Approximate values from a learned model for known or invented materials (not first-principles results):

[ML-r2SCAN with HSE06 band edges] Cd3P2 (space group Ia-3), V(Cd), in the growth that favours it most (remark: further charges may be stable): defect formation energy with EF halfway between the VBM and CBM = 1.69 eV
[ML-r2SCAN+rVV10 with HSE06 band edges] Bi2TeS2 (space group C2/m), Te vacancy, in the growth that favours it most (remark: further charges may be stable): defect formation energy with EF halfway between the VBM and CBM = 0.58 eV
[ML-r2SCAN with HSE06 band edges] BaTi3O7 (space group P21/m), V(O), in the growth that favours it most (remark: further charges may be stable): defect formation energy with EF halfway between the VBM and CBM = -2.02 eV
[ML-r2SCAN with HSE06 band edges] Tm2Zr2O7 (space group C2/m), Ce(O), in the growth that favours it most (remark: further charges may be stable): defect formation energy with EF halfway between the VBM and CBM = 0.78 eV
[ML-r2SCAN+rVV10 with HSE06 band edges] Ac2S3 (space group R-3c), S(Ac), in the growth that favours it most (remark: further charges may be stable): defect formation energy with EF halfway between the VBM and CBM = 2.29 eV
[ML-r2SCAN+rVV10 with HSE06 band edges] La3CuSiSe7 (space group P63), Tb(La), in the growth that favours it most (remark: further charges may be stable): defect formation energy with EF halfway between the VBM and CBM = 0.10 eV
[ML-r2SCAN+rVV10 with HSE06 band edges] MgBeSn2As4 (space group I-4), P(As), in the growth that favours it most (remark: further charges may be stable): defect formation energy with EF halfway between the VBM and CBM = 0.14 eV
[ML-r2SCAN with HSE06 band edges] BaZnP2O7 (space group P-1), Li(Zn), in the growth that favours it most (remark: further charges may be stable): defect formation energy with EF halfway between the VBM and CBM = -0.41 eV